Estimates, from a fitted model

# ML-estimated enthalpy of formation [eV/atom]; ML-estimated Debye characteristic temperature [K]
Cs9Mg2H13: -0.32 160
AsInO4: -1.69 390
H3P: 0.02 230
I4Na2Zn: -1.18 110
CaCe0.97Y0.03O2.975: -3.58 450
CoAs2.82P0.1 (space group Im-3): -0.25 420
BrInS (space group P21/c, #14): -0.89 160
FeHS2 (space group Pmn21, #31): -0.41 290
B2H4O3: -1.30 350
InLaPt12Ta9: -0.65 250
CoFeO3: -1.52 580
InCl3: -1.40 170
CCl6Cs2: -1.39 120
Ni3Sb4: -0.26 280
C2O7Pr2: -2.77 410
NbTi2: -0.03 230
Co3Nb2Si: -0.43 470
Ba3MoO6: -2.78 270
CoRh2Se4: -0.44 260
AsLa2: -1.15 240
Al3RhO6 (space group R-3): -2.81 790
Nb3Pt2: -0.50 310
Ce2Gd2Mn6Pt: -0.36 220
ClISn: -0.81 140
AsErS4 (space group I41/amd, #141): -1.00 260
Mo1.61Pt0.39: -0.08 350
Cu3Rb2: 0.12 140
Br3NbO: -1.53 150
AlCoTa: -0.44 370
Mn0.06Cd0.94CoO2.5 (space group Ima2, #46): -1.30 340
AuBr4Li: -0.71 130
S3GePb6O12F10: -1.94 220